Machine-learning estimates, not calculations

With estimated hybrid DFT (HSE06), we obtain for the (Sb$_{\mathrm{Si}}$–B$_{\mathrm{C}}$) defect complex in zincblende silicon carbide (remark: shallow levels aren't counted) a (0/1+) level relative to the valence band maximum of 0.21 eV.